Estimates for ideal, clean interfaces

## film of trigonal TiSe2(0001) on CsCl-type TmTl(111)
ML-estimated r2SCAN+rVV10 results
work of separation: 1.81 J/m²

## film of cubic ZrRu(111) on anti-ThCr2Si2-type Gd2BiO2(001)
ML-estimated r2SCAN+rVV10 results
work of separation: 3.33 J/m²

## film of cubic HfC(100) on hexagonal TlInS2(0001)
ML-estimated r2SCAN+rVV10 results
remark: this method failed a lab check: work of separation
work of separation: 0.45 J/m²

## film of monoclinic BiVO4(110) on hexagonal BN(0001)
ML-estimated r2SCAN+rVV10 results
work of separation: 0.34 J/m²